ML-r²SCAN on a learned potential's paths gives interstitial Al diffusion in Ba4Al9 (space group No. 139) (path: the easiest) an activation energy for migration of 0.6 eV.
ML-r²SCAN+rVV10 gives amorphous Te10In7Se83 (remark: a learned potential made the glass) a ΔE_f of 0.0 eV atom⁻¹.
an ML model of a learned potential predicts that amorphous Si57La19Al16Ti8 oxide has a mass density ρ_m of 3.2 g/cm3.
ML-HSE06 gives Ba at the Cs position (Ba_{Cs}) in cubic cesium potassium antimonide (remark: further charges may be stable) an E(+1/0) - E_VBM of 1.8 eV.